Properties predicted by machine learning for materials that may not exist (not first-principles results)

We ran ML-r2SCAN+rVV10 with HSE06 band edges on the cubic BaTe(100)/cubic Xe(111) heterointerface and found that its valence offset (film less substrate) is 3.80 eV.
We ran ML-HSE06 with spin–orbit coupling on Al0.4375Ga0.5625As0.5P0.5/GaP0.125As0.875, strained to GaAs (110) (remark: this method failed a lab check) and found that its electron barrier from the first layer into the second is -0.20 eV.
When CaSbWSi in Amm2 is calculated with ML-PBEsol, the formation energy is -0.29 eV per atom.
We ran ML-r2SCAN+rVV10 on a two-layer PdSeS slab (remark: this method failed a lab check) and found that its work of separation is 0.413 J/m².
When magnesium diffusion via vacancies in CaGdMg2 in P4/mmm, No. 123 (path: the easiest) is calculated with ML-r2SCAN on a learned potential's paths, the migration barrier is 0.62 eV.
When Mn5Fe3As4 in Cmcm is calculated with ML-r2SCAN, the predicted band gap is 0.00 eV.
When Co5Bi2O8 in I4/mmm is calculated with ML-HSE06, the predicted band gap is 1.72 eV.
We ran ML-r2SCAN+rVV10 with HSE06 band edges on the Tl(10-10)/BiOBr monolayer junction (remark: this method failed a lab check) and found that its electron barrier is -0.48 eV.
When SrAs2S6 in C2/c, No. 15 is calculated with ML-r2SCAN (remark: without LO-TO splitting), the highest zone-center phonon frequency is 454 cm⁻¹.
When In0.25Ga0.75As0.75Sb0.25/In0.1875Ga0.8125As0.9375Sb0.0625 on InP(001) is calculated with ML-HSE06 with spin–orbit coupling (remark: this method failed a lab check), the hole barrier from the first layer into the second is 0.10 eV.
We ran ML-r2SCAN on Ag2MgSnS4 in P3, No. 143 and found that its predicted band gap is 1.24 eV.
When Pt3Sn(111)/SnO2(101) (rutile type) is calculated with ML-r2SCAN+rVV10 with HSE06 band edges, the electron barrier is 0.33 eV.
We ran ML-r2SCAN+rVV10 on CuZn(110)/MgCO3(10−14) (calcite type) (remark: this method failed a lab check) and found that its work of separation is 0.40 J/m².
We ran ML-r2SCAN+rVV10 on Cu2PdSe6 in P-31m, No. 162 and found that its predicted band gap is 0.00 eV.
We ran ML-r2SCAN with HSE06 band edges on the O-terminated diamond(001)–BeCo interface (remark: this method failed a lab check) and found that its electron barrier is 3.23 eV.
We ran ML-DD-r2SCANH on NaCdPS4 in I-4, No. 82 and found that its predicted band gap is 4.65 eV.
When BiNiLaO6 in P42nm, No. 102 is calculated with ML-r2SCAN+U, the hole mass is 4.6 m_e.
We ran ML-r2SCAN on TlAgRhF6 in P312, No. 149 and found that its formation energy is -1.71 eV per atom.
We ran ML-r2SCAN with HSE06 band edges on a sodium dopant on a zinc site (Na_Zn) in zinc gallium selenide in I-4, No. 82 (in the growth that favours it most) (remark: further charges may be stable) and found that its formation energy with Fermi level in mid gap is 0.69 eV.
When YGaMoO6 in P1 is calculated with ML-r2SCAN, the formation energy is -2.62 eV per atom.
We ran ML-r2SCAN with HSE06's shift on amorphous Al22W15Te63 (at.%) (remark: a learned potential made the glass; this method failed a lab check) and found that its predicted Tauc gap is 1.16 eV.
We ran ML-r2SCAN with HSE06's shift on amorphous Sr6Ge35Te59 (at.%) (remark: a learned potential made the glass; this method failed a lab check) and found that its predicted Tauc gap is 0.52 eV.
We ran ML-r2SCAN+rVV10 on amorphous Cu71Mo29 oxynitride with 40% N (remark: a learned potential made the glass) and found that its density is 5.52 g/cm³.
When the (0001) surface of CsBiSnBr6 in P312, No. 149 is calculated with ML-r2SCAN, the surface energy is 0.06 J/m².